{"formula": "Li3In2AlS6(106)", "sg": "I-42d", "xc": "ML-r2SCAN meta-GGA", "surface energy σ [J/m²]": 0.62}
{"formula": "In3CeSe6(2-1-13)", "sg": "R-3", "xc": "ML-r2SCAN meta-GGA", "surface energy σ [J/m²]": 0.30}
{"formula": "MgHg6", "sg": "R-3", "case": "(11-20) surface", "xc": "ML-r2SCAN meta-GGA", "surface energy σ [J/m²]": 0.30}
{"formula": "MnFe2(11-22)", "sg": "P6_3/mmc", "xc": "ML-r2SCAN meta-GGA", "surface energy σ [J/m²]": 2.07}
{"formula": "Sr3Si5(010)", "sg": "Cmcm", "xc": "ML-r2SCAN meta-GGA", "surface energy σ [J/m²]": 0.60}
{"formula": "HfZr3C2Te2(01-16)", "sg": "P3m1", "xc": "ML-DFT (PBEsol)", "surface energy σ [J/m²]": 1.36}
{"formula": "Zr3Re5Os", "sg": "R-3", "case": "(0001) surface", "xc": "ML-r2SCAN meta-GGA", "surface energy σ [J/m²]": 2.95}
{"formula": "Sr3SnO", "sg": "Pnma", "case": "(100) surface", "xc": "ML-r2SCAN meta-GGA", "surface energy σ [J/m²]": 0.69}
{"formula": "Sc5Hf(20-1)", "sg": "C2/m", "xc": "ML-r2SCAN meta-GGA", "surface energy σ [J/m²]": 1.33}
{"formula": "LiFe2N2(110)", "sg": "Pnnm", "xc": "ML-r2SCAN meta-GGA", "surface energy σ [J/m²]": 0.97}
{"formula": "TiBiTe(001)", "sg": "P4/nmm", "xc": "ML-r2SCAN meta-GGA", "surface energy σ [J/m²]": 0.13}
{"formula": "Sn3GeSe4(001)", "sg": "I4mm", "xc": "ML-r2SCAN+rVV10", "surface energy σ [J/m²]": 0.29}